# A fitted model's guesses for known or invented materials (not simulated directly)

Fe$_{3}$Pd$_{2}$Si$_{5}$ in P2$_{1}$/c, no. 14, (100) surface plane by ML-RPBE => RPBE adsorption energy of H -0.16 eV
LiAl$_{5}$P$_{2}$IN$_{5}$Cl$_{6}$ in P$\bar{1}$, no. 2 by ML-HSE06 hybrid DFT => estimated band gap E$_{g}$ 3.99 eV